| Compound | Space group | Case | Method | Remark | Result |
|---|---|---|---|---|---|
| a-Fe-Y-W (24 at.% Y and 13 at.% W, balance Fe) | - | - | ML-r2SCAN | a learned potential made the glass | density ρ 7.8 g/cm³ |
| Y3Pd12TlS16 (211) | Fm-3 | - | ML-RPBE | - | RPBE ΔE_ads(*N) 1.3 eV |
| TaAl3/In2AsP(110) Schottky contact | - | - | ML-r2SCAN | - | γ_int 1.2 J/m² |
| bilayer TaMnO3 | - | - | ML-r2SCAN+rVV10 | this method failed a lab check | interlayer separation energy 0.42 J/m² |
| La6Hf2FeAg2As3 | Fm-3m | - | ML-r2SCAN+rVV10 | - | estimated bandgap energy 0.0 eV |
| film of Ni(001) on Sc-terminated ScB2(0001) | - | - | ML-r2SCAN+rVV10 | this method failed a lab check | work of separation (WoS) 4.6 J/m² |
| monolayer α-In2Se3 (tetrahedral In down) on Ir(110) | - | - | ML-r2SCAN+rVV10 with HSE06 band edges | this method failed a lab check | ΦBn 0.1 eV |
| interface of β-AlGaO3 with β-Al0.75In0.5Ga0.75O3 on a (−201) β-Al0.5Ga1.5O3 substrate | - | - | an ML model of a dielectric-dependent hybrid + spin-orbit coupling | this method failed a lab check | valence band offset of β-AlGaO3 with respect to β-Al0.75In0.5Ga0.75O3 -0.5 eV |
| P-3m1 PdTe2(0001) on P63/mmc SrAgP(10-10) | - | - | ML-r2SCAN+rVV10 with HSE06 band edges | this method failed a lab check | ΦBn 1.0 eV |
| Ba2MgAu | R3m | neutral Mg vacancy, Mg-rich | ML-r2SCAN | - | formation enthalpy 0.6 eV |
| ZnTa2N4 (110) | I-42d | - | ML-r2SCAN | - | IP 5.7 eV |
| interface of Al0.1875Ga0.8125As0.75Sb0.25 with InxGa1−xP (x = 0.75) on a (001) GaAs substrate | - | - | ML-HSE06 + spin-orbit coupling | this method failed a lab check | valence band offset of Al0.1875Ga0.8125As0.75Sb0.25 with respect to In0.75Ga0.25P 0.7 eV |
| Be2(NH2)F3 (110) | C2 | - | ML-r2SCAN | - | specific surface energy 0.5 J/m² |
| ScNb4S8 (0001) | P63/mmc | - | ML-RPBE | - | RPBE ΔE_ads(*O) -0.2 eV |
| Mo2B/InGaP2(110) Schottky contact | - | - | ML-r2SCAN | - | γ_int 1.3 J/m² |
| La0.5Bi0.5Sc0.5Y0.5O3/BaGeO3 on BaTi0.25Ge0.75O3(001) | - | - | an ML model of a dielectric-dependent hybrid + spin-orbit coupling | this method failed a lab check | valence band offset of La0.5Bi0.5Sc0.5Y0.5O3 with respect to BaGeO3 1.0 eV |
| Ba3NF3 | P21/m | O on F's site | ML-r2SCAN with HSE06 band edges | further charges may be stable | ε(1−/0) − Ev 0.6 eV |
| CrSi17N24 | Pm | - | ML-r2SCAN | - | optical dielectric constant 4.6 |
| P4/mmm TiAlN2(110) [rock salt (100)] deposited on Fm-3m Cu(100) | - | - | ML-r2SCAN+rVV10 | this method failed a lab check | work of interfacial separation 2.0 J/m² |
| CaTi4Se5 | Immm | - | ML-PBEsol | - | room-temperature resistivity 135 μΩ cm |
| crystalline W3VN4–ZrO2 interface, interfacial oxygen 7 nm⁻² | - | - | ML-r2SCAN | a learned potential made the glass | ideal work of separation with unrelaxed surfaces 3.9 J/m² |
| amorphous Zr88Si7Ta5 oxide | - | - | ML-r2SCAN+rVV10 | a learned potential made the glass | Young modulus 133 GPa |
| non-crystalline barium strontium silicon oxide (Ba0.8Sr0.11Si0.09O1.09) | - | - | ML-r2SCAN+rVV10 | a learned potential made the glass | energy of formation ΔEf -2.9 eV per atom |
| BaSbTeO6 | P312 | - | ML-r2SCAN | - | estimated bandgap energy 0.0 eV |
| B2FeO6 (10-2) | P21/c | - | ML-r2SCAN | - | specific surface energy 0.4 J/m² |
| interface of In0.5Al0.0625Ga0.4375As with In0.875Al0.125As0.1875P0.8125 on a (001) In0.75Al0.25As substrate | - | - | ML-HSE06 + spin-orbit coupling | this method failed a lab check | conduction band offset of In0.875Al0.125As0.1875P0.8125 with respect to In0.5Al0.0625Ga0.4375As 0.4 eV |
| AlPdZn2 | Pmmn | - | ML-r2SCAN | - | estimated bandgap energy 0.0 eV |
| Y9MnCo10Ni4 | Imma | - | ML-r2SCAN | - | E_form -0.2 eV per atom |
| YMn2Si2 | I4/mmm | - | ML-PBEsol | - | room-temperature resistivity 47 μΩ cm |
| P-1 CaGe2O5(10-1) on Amm2 BaTiO3(010) | - | - | ML-r2SCAN+rVV10 with HSE06 band edges | - | valence band offset of CaGe2O5 with respect to BaTiO3 -0.4 eV |
| Ba2CaAl2P4 | C2/m | Si_Al center | ML-r2SCAN+rVV10 with HSE06 band edges | further charges may be stable | ε(0/1+) − Ev 1.0 eV |
| YSb3S9 | P21/m | - | ML-r2SCAN | without LO-TO splitting | ω_max(Γ) 411 cm⁻¹ |